Machine-learning estimates, not calculations

ML-r2SCAN+rVV10 gives a film of In(101) on CaCO₃(10−14) (remark: this method failed a lab check: a work of adhesion's change between two substrates) an interface separation energy of 0.4 J/m2. ML-r2SCAN+rVV10 gives R-3m B13C2(0001) on Pm-3m TiIr3(111) a work of separation per unit area of 5.81 J/m2. ML-r2SCAN+rVV10 predicts that P-3m1 Sb2Te(0001) on C2/m TaSb2(20-1) has a work of separation per unit area of 0.49 J/m2. ML-r2SCAN+rVV10 gives a film of orthorhombic Nb₅B₆(010) on cubic BaSe(100) (remark: this method failed a lab check: work of separation) a work of separation per unit area of 1.35 J/m2. ML-r2SCAN+rVV10 gives a film of rhombohedral Y₂C(0001) on trigonal IrGe₄(0001) a work of separation per unit area of 3.22 J/m2. ML-r2SCAN+rVV10 gives a film of orthorhombic TiSi(110) on bcc Cs(110) a work of separation per unit area of 0.85 J/m2. ML-r2SCAN+rVV10 predicts that Fm-3m ZrB12(110) on P42/mnm CrO2(100) has a work of separation per unit area of 3.07 J/m2. ML-r2SCAN+rVV10 predicts that a film of B2 TiRe(100) on monoclinic Ni₃Sn₄(001) has a work of separation per unit area of 3.51 J/m2. ML-r2SCAN+rVV10 predicts that a film of Os(0001) on YB₂(10−11) (remark: this method has passed no lab check, and failed one on pairs that react) has an interface separation energy of 4.08 J/m2. ML-r2SCAN+rVV10 gives a film of orthorhombic PdSi(011) on orthorhombic Cs₂Se₃(110) (remark: this method failed a lab check: work of separation) a work of separation per unit area of 0.85 J/m2. ML-r2SCAN+rVV10 gives F-43m SiC(111)B on Fm-3m HfO2(111) a work of separation per unit area of 1.94 J/m2. ML-r2SCAN+rVV10 predicts that a film of cubic RhSi(100) on cubic Na₂Se(110) (remark: this method failed a lab check: work of separation) has a work of separation per unit area of 0.88 J/m2.